Machine-learning estimates, not calculations

{"formula": "PdS(110)/HfSe₃(001) junction", "xc": "ML-predicted r2SCAN+rVV10", "work of separation [J/m2]": 0.26}
{"formula": "Nb(110) on a Ta-terminated TaN(10−11) (tungsten carbide type) substrate", "xc": "ML-predicted r2SCAN+rVV10", "remark": "this method has passed no lab check, and failed one on pairs that react", "work of separation [J/m2]": 4.58}
{"formula": "TiRu(110)/TbZn(111) junction", "xc": "ML-predicted r2SCAN+rVV10", "work of separation [J/m2]": 3.24}
{"formula": "CuPd(110) on a ruthenium diboride-type OsB₂(110) substrate", "xc": "ML-predicted r2SCAN+rVV10", "remark": "this method has passed no lab check, and failed one on pairs that react", "work of separation [J/m2]": 3.6}
{"formula": "NiSi(001)/ZrB₂(0001) junction", "xc": "ML-predicted r2SCAN+rVV10", "work of separation [J/m2]": 4.23}
{"formula": "Ibam V6Si5(010) on Pm-3m ZrRu(110)", "xc": "ML-predicted r2SCAN+rVV10", "work of separation [J/m2]": 4.21}
{"formula": "P-3m1 Ta2C(01-11) on Cmcm TaB(001)", "xc": "ML-predicted r2SCAN+rVV10", "work of separation [J/m2]": 4.71}
{"formula": "B₆As(10-11)/InP(110) junction", "xc": "ML-predicted r2SCAN+rVV10", "work of separation [J/m2]": 2.16}